Estimated by a model fitted to DFT

P213 PtAl(110) on R-3m RbLuS2(0001) / surrogate r2SCAN+rVV10 (remark: this method failed a lab check: work of separation) / separation work: 0.39 J/m²
CsCl-type HoHg(111) on top of bcc Li(110) / surrogate r2SCAN+rVV10 / separation work: 1.59 J/m²
hcp Os(10-11) on top of tetragonal AlInP2(112) [zincblende (110)] / surrogate r2SCAN+rVV10 (remark: this method failed a lab check: work of separation) / separation work: 3.39 J/m²
Ta-terminated ε-TaN-type TaN(0001)–CuZn(110) interface / surrogate r2SCAN+rVV10 (remark: this method has passed no lab check, and failed one on pairs that react) / ideal work of separation (W_sep): 4.92 J/m²
R3c LiTaO3(11-20) on P4/nmm CaHCl(001) / surrogate r2SCAN+rVV10 / separation work: 0.44 J/m²
α-W(100) on top of face-centered cubic Ni(111) / surrogate r2SCAN+rVV10 / separation work: 5.44 J/m²
bcc Cs(110) on top of α-Ta(100) / surrogate r2SCAN+rVV10 / separation work: 0.67 J/m²
RhSi(001)–Pd(001) interface / surrogate r2SCAN+rVV10 (remark: this method has passed no lab check, and failed one on pairs that react) / ideal work of separation (W_sep): 3.54 J/m²
cubic TaIr3(110) on top of hexagonal WSe2(0001) / surrogate r2SCAN+rVV10 (remark: this method failed a lab check: work of separation) / separation work: 1.5 J/m²
L12 VRh3(111) on top of rhombohedral InSe(0001) / surrogate r2SCAN+rVV10 (remark: this method failed a lab check: work of separation) / separation work: 1.25 J/m²
Cmcm LaRh(001) on P21/m ZrTe3(001) / surrogate r2SCAN+rVV10 / separation work: 1.59 J/m²
tetragonal Ta4N5(001) on top of tetragonal BAsO4(100) / surrogate r2SCAN+rVV10 (remark: this method failed a lab check: work of separation) / separation work: 1.13 J/m²